Output of a DFT surrogate for possibly hypothetical materials.

Calculations on rhombohedral BiAlO$_3$ (space group No. 146) with ML-DFT-HSE06 yield an electronic contribution to the dielectric constant of 4.67. Calculations on trigonal AcLaAl$_3$Ga$_3$O$_{12}$ (space group No. 143) with ML-DFT-HSE06 yield an electronic contribution to the dielectric constant of 3.76. Calculations on rhombohedral Ba$_{16}$Mn$_8$O$_{25}$ (space group No. 160) with ML-DFT-HSE06 yield an electronic contribution to the dielectric constant of 4.05. With ML-DFT-r2SCAN, we obtain for orthorhombic SrGa$_{12}$O$_{19}$ (space group No. 19) an electronic part of the relative permittivity at the r²SCAN level of 3.75.